Estimated by a model fitted to DFT

Pd(110) on top of AlAs(110) by ML-estimated r²SCAN+rVV10 (remark: this method failed a lab check: work of separation) -> interfacial work of separation 3.1 J m⁻²
V3B2(100) on top of Rb2P3(001) by ML-estimated r²SCAN+rVV10 (remark: this method failed a lab check: work of separation) -> interfacial work of separation 0.7 J m⁻²
P-43m Cu3TaSe4(110) on Pnma SrZrO3(001) by ML-estimated r²SCAN+rVV10 -> interfacial work of separation 0.9 J m⁻²
Re(0001) on IrO2(100) (rutile structure) by ML-estimated r²SCAN+rVV10 (remark: this method has passed no lab check, and failed one on pairs that react) -> interfacial work of separation 3.8 J m⁻²
NaI(110) on top of GdScO3(001) by ML-estimated r²SCAN+rVV10 -> interfacial work of separation 0.5 J m⁻²
Li(110)/O-terminated PtCoO2(0001) stack by ML-estimated r²SCAN+rVV10 (remark: this method has passed no lab check, and failed one on pairs that react) -> interfacial work of separation 5.2 J m⁻²
MnBi(10-10) on top of InF3(10-14) by ML-estimated r²SCAN+rVV10 (remark: this method failed a lab check: work of separation) -> interfacial work of separation 1.3 J m⁻²
Pnma PbBr2(100) on Ia-3 AgSbF6(100) by ML-estimated r²SCAN+rVV10 -> interfacial work of separation 0.3 J m⁻²
I41md TaP(101) on I-4 ZnIn2Se4(100) by ML-estimated r²SCAN+rVV10 (remark: this method failed a lab check: work of separation) -> interfacial work of separation 1.9 J m⁻²
PrHg(110) on top of InTe(110) by ML-estimated r²SCAN+rVV10 -> interfacial work of separation 1.5 J m⁻²
cubic TaN(100) on top of LaCrO3(001) by ML-estimated r²SCAN+rVV10 (remark: this method failed a lab check: work of separation) -> interfacial work of separation 2.1 J m⁻²
ZrSiSe(001) on top of LaOF(101) by ML-estimated r²SCAN+rVV10 (remark: this method failed a lab check: work of separation) -> interfacial work of separation 0.5 J m⁻²